Learned estimates of DFT results for known or invented materials (not first-principles results)

With ML-r2SCAN+rVV10, we obtain for rhombohedral CaSrPI [R3m] an estimated band gap of 1.93 eV.

Calculations on titanium nitride (001) on top of potassium tantalate (110) with ML-r2SCAN+rVV10 with HSE06 band edges yield an electron barrier of -0.65 eV.

With ML-DFT (r2SCAN), we obtain for a (0001)-oriented beta-Zr$_{2}$N$_{2}$S surface an ionization energy of 6.65 eV.

With ML-DFT (PBEsol), we obtain for orthorhombic Zr$_{3}$In$_{2}$FeCu$_{4}$ [Amm2] a phonon-limited resistivity at 300 K of 82 μΩ cm.